Crystal, Method, Remark, ΦBn [eV]
monolayer HfSe2 contacted by Ni (100), ML-r2SCAN+rVV10 with HSE06 band edges, this method failed a lab check, 0.2